Calculated results with some random noise added

When the Al_Hf-V_O complex in monoclinic HfO2 is calculated with approximate HSE06 (remark: at or just beyond a band edge in HSE06), the ε(-2/-3) measured down from the conduction band edge is -0.11 eV.

When a nearest-neighbor pair of Sn at a Si site and substitutional B on the Si sublattice in α-quartz SiO2 is calculated with approximate HSE06 (remark: the host may rearrange around B_Si–Sn_Si(+1)), the +1/0 thermodynamic level below the CBM is 8.11 eV.

When a complex of N substituting for O and Zr at an Al site in α-Al2O3 is calculated with approximate HSE06 (remark: N_O–Zr_Al(+4) may not be converged; the host may rearrange around N_O–Zr_Al(+4)), the +4/+2 transition level relative to the CBM (downward) is 7.27 eV.

We ran approximate HSE06 on a H_i interstitial next to an O interstitial in β-Si3N4 (remark: the host may rearrange around H_i–O_i(-1)) and found that its CBM-referenced depth of ε(+1/-1) is 4.57 eV.